Calculated results with some random noise added

approximate HSE06 run on monoclinic HfO2, substitutional Zr on the Hf site immediately neighbouring an interstitial Li atom (remark: some electrons of Zr_Hf–Li_i(0) may be the host's own) finished: binding energy for Zr_Hf(0) + Li_i(0) → Zr_Hf–Li_i(0) = 0.28 eV